Machine-learning estimates, not calculations

With ML-predicted HSE06, we obtain for Sn on the Hf site paired with Sr substituting for Hf in polar orthorhombic HfO2 a neutral complex dissociation energy of 0.42 eV.